Estimates from a network trained on simulations for materials that may not exist (not calculations):

When BiPO4 [I41/a] is calculated with ML-r2SCAN, the predicted derivative of the smallest direct gap with respect to ln V is -3.89 eV.